Machine-learning estimates, not calculations

P2$_{1}$/m niobium triselenide (001)/Fm-3m strontium chloride (110) interface by ML-r2SCAN+rVV10 (remark: this method failed a lab check: work of separation) -> interface separation energy 0.35 J m⁻²
Pm-3m thallium bromide (100)/Fm-3m calcium fluoride (110) interface by ML-r2SCAN+rVV10 -> interface separation energy 0.33 J m⁻²
Cmcm niobium monoboride (010)/Im-3m iron(100) interface by ML-r2SCAN+rVV10 -> interface separation energy 4.26 J m⁻²
Pm-3m ZrRu(110)/R-3m Pt$_{3}$Te$_{4}$(0001) interface by ML-r2SCAN+rVV10 -> interface separation energy 2.14 J m⁻²
P6/mmm YCo$_{5}$(11-21)/Fd-3m LuRh$_{2}$(111) interface by ML-r2SCAN+rVV10 -> interface separation energy 3.78 J m⁻²
Pm-3m TbMg(100) on Fm-3m NiO(100) by ML-r2SCAN+rVV10 (remark: this method failed a lab check: work of separation) -> interface separation energy 2.14 J m⁻²
I4/mcm Zr$_{2}$Ni(101)/F-43m NbRuSb(110) interface by ML-r2SCAN+rVV10 (remark: this method failed a lab check: work of separation) -> interface separation energy 3.47 J m⁻²
P-31c Ti$_{6}$O(0001)/P-3m1 zirconium disulfide (0001) interface by ML-r2SCAN+rVV10 (remark: this method failed a lab check: work of separation) -> interface separation energy 2.78 J m⁻²
fluorite-structured barium fluoride (111)–nickel(001) interface by ML-r2SCAN+rVV10 (remark: this method failed a lab check: a work of adhesion's change between two substrates) -> work of interfacial separation per unit area 0.67 J m⁻²
P6/mmm titanium diboride (0001)/Fm-3m dirhodium phosphide (100) interface by ML-r2SCAN+rVV10 -> interface separation energy 6.18 J m⁻²
P63/mmc V2GaC(10-10) on Pnma Cr3C2(101) by ML-r2SCAN+rVV10 -> interface separation energy 4.49 J m⁻²
Pm-3m YMg(110)/I4/mmm hafnium dihydride (101) interface by ML-r2SCAN+rVV10 -> interface separation energy 2.11 J m⁻²
Fd-3m ZrW$_{2}$(110)/Fd-3m YRh$_{2}$(110) interface by ML-r2SCAN+rVV10 -> interface separation energy 5.65 J m⁻²
Fm-3m yttrium dihydride (111)/P6$_{3}$/mmc holmium(0001) interface by ML-r2SCAN+rVV10 -> interface separation energy 2.06 J m⁻²
I41md NbP(101) on Pnma HfSi(001) by ML-r2SCAN+rVV10 -> interface separation energy 2.79 J m⁻²
Fm-3m erbium antimonide (100)/Cmc2$_{1}$ potassium trisulfide (110) interface by ML-r2SCAN+rVV10 (remark: this method failed a lab check: work of separation) -> interface separation energy 0.45 J m⁻²
Cmcm titanium disilicide (021)/Fd-3m LuIr$_{2}$(110) interface by ML-r2SCAN+rVV10 -> interface separation energy 4.55 J m⁻²
P4$_{1}$32 Ta$_{3}$Al$_{2}$C(100)/P4$_{1}$32 Mo$_{3}$Al$_{2}$C(100) interface by ML-r2SCAN+rVV10 -> interface separation energy 5.51 J m⁻²
Si-terminated W5Si3-structured pentamolybdenum trisilicide (110)–potassium(110) interface by ML-r2SCAN+rVV10 (remark: this method has passed no lab check, and failed one on pairs that react) -> work of interfacial separation per unit area 1.09 J m⁻²
R-3c Al$_{6}$Ge$_{5}$(10-11)/Pnma strontium yttrium oxide (100) interface by ML-r2SCAN+rVV10 -> interface separation energy 1.43 J m⁻²
Pm-3m YMg(111)/P6$_{3}$/mmc scandium oxysulfide (0001) interface by ML-r2SCAN+rVV10 (remark: this method failed a lab check: work of separation) -> interface separation energy 1.2 J m⁻²
I4/mmm indium(001)/Pnma molybdenum digermanide (001) interface by ML-r2SCAN+rVV10 -> interface separation energy 2.5 J m⁻²
Pnma dinickel germanide (101)/R3m IGZO(11-20) interface by ML-r2SCAN+rVV10 (remark: this method failed a lab check: work of separation) -> interface separation energy 1.53 J m⁻²
P4$_{2}$/mnm nickel fluoride (101)/Pnma tin selenide (100) interface by ML-r2SCAN+rVV10 -> interface separation energy 0.4 J m⁻²
P6$_{3}$/mmc lanthanum(0001)/P2$_{1}$3 PtAl(100) interface by ML-r2SCAN+rVV10 -> interface separation energy 2.86 J m⁻²
Pm-3m ZrIr3(100) on P-6m2 WC(10-10) by ML-r2SCAN+rVV10 -> interface separation energy 6.28 J m⁻²
P-31c Ti$_{6}$O(0001)/F-43m aluminum antimonide (100) interface by ML-r2SCAN+rVV10 (remark: this method failed a lab check: work of separation) -> interface separation energy 2.76 J m⁻²
Cmmm Nb$_{5}$B$_{6}$(010)/Fm-3m dirhodium phosphide (110) interface by ML-r2SCAN+rVV10 -> interface separation energy 4.24 J m⁻²
TiO2-terminated cubic perovskite-structured barium titanate (001)–platinum(111) interface by ML-r2SCAN+rVV10 (remark: this method failed a lab check: a work of adhesion's change between two substrates) -> work of interfacial separation per unit area 1.36 J m⁻²
Pnma Co2Si(101) on R-3 MnTiO3(10-14) by ML-r2SCAN+rVV10 (remark: this method failed a lab check: work of separation) -> interface separation energy 1.66 J m⁻²
Pm-3m Ba$_{3}$SnO(100)/Fm-3m cobalt disilicide (110) interface by ML-r2SCAN+rVV10 -> interface separation energy 2.03 J m⁻²
P2$_{1}$/m Pt$_{6}$Si$_{5}$(001)/I4/mcm pentatungsten trisilicide (101) interface by ML-r2SCAN+rVV10 -> interface separation energy 3.51 J m⁻²